Surrogate-model predictions (not first-principles results)

ML-r²SCAN run on crystalline TaYN2 on amorphous HfO2 (remark: a learned potential made the glass; this method failed a lab check) finished: effective work function = 3.66 eV
ML-r²SCAN run on crystalline ZrMg on ZrO2 (remark: a learned potential made the glass; this method failed a lab check) finished: effective work function = 3.55 eV
ML-r²SCAN run on crystalline RhW on HfO2 (remark: a learned potential made the glass; this method failed a lab check) finished: effective work function = 4.34 eV
ML-r²SCAN run on Fe3Nb on ZrO2 (remark: a learned potential made the glass; this method failed a lab check) finished: effective work function = 4.08 eV
ML-r²SCAN run on Hf3Zn on Al2O3 (remark: a learned potential made the glass; this method failed a lab check) finished: effective work function = 3.70 eV
ML-r²SCAN run on BeHf on Al2O3 (remark: a learned potential made the glass; this method failed a lab check) finished: effective work function = 3.64 eV
ML-r²SCAN run on Bi3Nb on amorphous Al2O3 (remark: a learned potential made the glass; this method failed a lab check) finished: effective work function = 4.39 eV
ML-r²SCAN run on crystalline NbWC2 on HfSiO4, interfacial oxygen 7 nm⁻² (remark: a learned potential made the glass; this method failed a lab check) finished: effective work function = 4.72 eV
ML-r²SCAN run on Ir3Sr on HfO2 (remark: a learned potential made the glass; this method failed a lab check) finished: effective work function = 3.60 eV
ML-r²SCAN run on crystalline Mo3W on HfO2 (remark: a learned potential made the glass; this method failed a lab check) finished: effective work function = 3.93 eV
ML-r²SCAN run on Ru3Ir on amorphous Al2O3 (remark: a learned potential made the glass; this method failed a lab check) finished: effective work function = 4.59 eV
ML-r²SCAN run on GaTa on HfSiO4 (remark: a learned potential made the glass; this method failed a lab check) finished: effective work function = 4.36 eV
ML-r²SCAN run on crystalline MoV on HfO2 (remark: a learned potential made the glass; this method failed a lab check) finished: effective work function = 3.93 eV
ML-r²SCAN run on crystalline TaWN2 on HfO2 (remark: a learned potential made the glass; this method failed a lab check) finished: effective work function = 4.60 eV
ML-r²SCAN run on AlCd on ZrO2, interfacial oxygen 2 nm⁻² (remark: a learned potential made the glass; this method failed a lab check) finished: effective work function = 3.63 eV
ML-r²SCAN run on crystalline Ta3ZrC4 on Al2O3, interfacial oxygen 7 nm⁻² (remark: a learned potential made the glass; this method failed a lab check) finished: effective work function = 4.27 eV
ML-r²SCAN run on Ru3Tl on HfO2 (remark: a learned potential made the glass; this method failed a lab check) finished: effective work function = 4.17 eV
ML-r²SCAN run on Au3Cd on ZrO2 (remark: a learned potential made the glass; this method failed a lab check) finished: effective work function = 4.38 eV
ML-r²SCAN run on Mg3Cd on amorphous HfO2 (remark: a learned potential made the glass; this method failed a lab check) finished: effective work function = 3.26 eV
ML-r²SCAN run on largely disordered LaRu on amorphous SiO2 (remark: a learned potential made the glass; this method failed a lab check) finished: effective work function = 2.94 eV
ML-r²SCAN run on VCo on SiO2 (remark: a learned potential made the glass; this method failed a lab check) finished: effective work function = 4.05 eV
ML-r²SCAN run on Cd3Al on HfO2, interfacial oxygen 2 nm⁻² (remark: a learned potential made the glass; this method failed a lab check) finished: effective work function = 3.96 eV
ML-r²SCAN run on largely disordered Tl3Ir on ZrO2, interfacial oxygen 7 nm⁻² (remark: a learned potential made the glass; this method failed a lab check) finished: effective work function = 5.07 eV
ML-r²SCAN run on Mg3W on amorphous Al2O3 (remark: a learned potential made the glass; this method failed a lab check) finished: effective work function = 3.40 eV